{"formula": "Cu3Al(100) grown on BaMoO3(100)", "xc": "ML-r2SCAN+rVV10", "remark": "this method failed a lab check", "work of separation [J/m2]": 1.81}
{"formula": "SrPd2(110) grown on BaZrO3(100)", "xc": "ML-r2SCAN+rVV10", "remark": "this method failed a lab check", "work of separation [J/m2]": 1.57}